Machine-learning estimates, not calculations

formula  space group  case  theory  result
monoclinic HfO2  -  first-neighbour pair formed by In on the Hf sublattice and a single C atom replacing Hf  ML-predicted HSE06  pair binding energy (C_Hf(0) + In_Hf(-1) → C_Hf–In_Hf(-1)) 0.39 eV
bulk hexagonal BN  -  O_N-Cu_i complex  ML-predicted HSE06  association energy for O_N(+1) + Cu_i(+1) → O_N–Cu_i(+2) -1.96 eV
HfZrO4  Pc  one Re atom in place of a host Zr atom directly beside the Mn_i defect, an ordered alloy  ML-predicted HSE06  binding energy of the complex formed via Re_Zr(+3) + Mn_i(+2) → Re_Zr–Mn_i(+5) -0.52 eV
monoclinic ZrO2  -  Si on Zr's site next to interstitial Cr  ML-HSE06  neutral binding energy 1.15 eV
bixbyite In2O3  -  Zn_In-V_O pair  estimated HSE06  binding energy when E_F lies at the host's own trapped hole's level 0.36 eV
wurtzite GaN  -  F atom at an interstitial site next to interstitial N  surrogate HSE06  binding energy (positive if they attract) (Fermi level at the valence band's top) 1.34 eV
2H-WS2  -  complex of substitutional Se on the S sublattice and a F_i interstitial  ML-predicted HSE06  binding energy for all-neutral constituents -0.06 eV
anatase TiO2  -  nearest-neighbor pair of an extra, interstitial F atom and an extra, interstitial Cu atom  ML-predicted HSE06  binding energy (attraction positive) for Cu_i(+1) + F_i(-1) → Cu_i–F_i(0) 0.29 eV